tetragonal ZnF2(100) deposited on hexagonal MoTe2(0001); ML-r2SCAN+rVV10 with HSE06 band edges; VBO (ZnF2 − MoTe2): -4.9 eV
I4/m Ba2CaWO6(101) on P42/mnm MnO2(100); ML-r2SCAN+rVV10 with HSE06 band edges; VBO (Ba2CaWO6 − MnO2): 0.8 eV
orthorhombic InS(010) deposited on cubic GaP(111)B; ML-r2SCAN+rVV10 with HSE06 band edges; VBO (InS − GaP): -0.3 eV
R-3m RbLuS2(10-14) on P63/mmc CuAlO2(10-10); ML-r2SCAN+rVV10 with HSE06 band edges; VBO (RbLuS2 − CuAlO2): 0.5 eV
Pnma MoO3(100) on Pm-3m BaSnO3(110); ML-r2SCAN+rVV10 with HSE06 band edges; VBO (MoO3 − BaSnO3): -1.6 eV
hexagonal Li3P(0001) deposited on rhombohedral SrNiF6(10-10); ML-r2SCAN+rVV10 with HSE06 band edges; VBO (Li3P − SrNiF6): 3.0 eV
hexagonal ZnO(0001)A deposited on hexagonal LaBr3(11-20); ML-r2SCAN+rVV10 with HSE06 band edges; VBO (ZnO − LaBr3): -0.2 eV
β-Zr2N2S(0001) deposited on cubic PbTe(110), lattice match 2; ML-r2SCAN+rVV10 with HSE06 band edges; VBO (Zr2N2S − PbTe): -0.9 eV
orthorhombic NaAlF4(010) deposited on perovskite GdScO3(110), lattice match 2; ML-r2SCAN+rVV10 with HSE06 band edges (remark: 4f levels left out); VBO (NaAlF4 − GdScO3): -4.1 eV
cubic AlP(110) deposited on cubic ScNiBi(110); ML-r2SCAN+rVV10 with HSE06 band edges; VBO (AlP − ScNiBi): -1.6 eV
tetragonal InGaP2(112) [zincblende (110)] deposited on cubic SrSe(100), lattice match 2; ML-r2SCAN+rVV10 with HSE06 band edges; VBO (InGaP2 − SrSe): 0.5 eV
cubic BaF2(111) deposited on tetragonal CuGaS2(101); ML-r2SCAN+rVV10 with HSE06 band edges; VBO (BaF2 − CuGaS2): -4.3 eV
scheelite CaWO4(001) deposited on tetragonal FeGa3(001); ML-r2SCAN+rVV10 with HSE06 band edges; VBO (CaWO4 − FeGa3): -4.3 eV
cubic LiCl(100) deposited on tetragonal Cu2ZnGeSe4(001); ML-r2SCAN+rVV10 with HSE06 band edges; VBO (LiCl − Cu2ZnGeSe4): -3.4 eV
Cmc21 BaMgF4(010) on P4/nmm NdSF(001); ML-r2SCAN+rVV10 with HSE06 band edges (remark: 4f levels left out); VBO (BaMgF4 − NdSF): -4.0 eV
TiO2(110) (P42/mnm) deposited on tetragonal PbTiO3(210); ML-r2SCAN+rVV10 with HSE06 band edges; VBO (TiO2 − PbTiO3): -1.2 eV
rock-salt MgO(100) deposited on γ-Bi2MoO6(100); ML-r2SCAN+rVV10 with HSE06 band edges; VBO (MgO − Bi2MoO6): 0.2 eV
cubic GaSb(110) deposited on orthorhombic P(010); ML-r2SCAN+rVV10 with HSE06 band edges; VBO (GaSb − P): 0.0 eV
rock-salt KF(100) deposited on tetragonal Ba2ZnN2(101), lattice match 4; ML-r2SCAN+rVV10 with HSE06 band edges; VBO (KF − Ba2ZnN2): -5.7 eV
cubic CdTe(110) deposited on rhombohedral CdCN2(11-20); ML-r2SCAN+rVV10 with HSE06 band edges; VBO (CdTe − CdCN2): 0.6 eV
tetragonal GeO2(110) deposited on perovskite YScO3(001); ML-r2SCAN+rVV10 with HSE06 band edges; VBO (GeO2 − YScO3): 0.0 eV
orthorhombic KCuO2(010) deposited on cubic Si(110); ML-r2SCAN+rVV10 with HSE06 band edges; VBO (KCuO2 − Si): -0.7 eV
rhombohedral InSe(0001) deposited on tetragonal ZnCN2(100); ML-r2SCAN+rVV10 with HSE06 band edges; VBO (InSe − ZnCN2): 0.8 eV
ferroelectric orthorhombic HfO2(210) deposited on orthorhombic Sr3GeO(100); ML-r2SCAN+rVV10 with HSE06 band edges; VBO (HfO2 − Sr3GeO): -5.0 eV
hexagonal MoSe2(0001) deposited on hexagonal MoTe2(0001); ML-r2SCAN+rVV10 with HSE06 band edges; VBO (MoSe2 − MoTe2): -0.2 eV
C2/m AlNbO4(001) on C2/c SrGeO3(10-1); ML-r2SCAN+rVV10 with HSE06 band edges; VBO (AlNbO4 − SrGeO3): 0.2 eV
cubic SrTiO3(100) deposited on tetragonal AgAlSe2(110); ML-r2SCAN+rVV10 with HSE06 band edges; VBO (SrTiO3 − AgAlSe2): -2.1 eV
rock-salt MgO(100) deposited on rutile CoF2(100); ML-r2SCAN+rVV10 with HSE06 band edges; VBO (MgO − CoF2): 0.4 eV
orthorhombic FeSe2(101) deposited on cubic SrTiO3(100); ML-r2SCAN+rVV10 with HSE06 band edges; VBO (FeSe2 − SrTiO3): 1.2 eV
P-1 CaGe2O5(10-1) on Fm-3m BaO(100); ML-r2SCAN+rVV10 with HSE06 band edges; VBO (CaGe2O5 − BaO): -1.7 eV
cubic LiBr(100) deposited on apatite Ca5P3O12F(11-20); ML-r2SCAN+rVV10 with HSE06 band edges; VBO (LiBr − Ca5P3O12F): 1.2 eV
orthorhombic ZnGeN2(010) deposited on hexagonal ZnO(11-20), lattice match 4; ML-r2SCAN+rVV10 with HSE06 band edges; VBO (ZnGeN2 − ZnO): 0.5 eV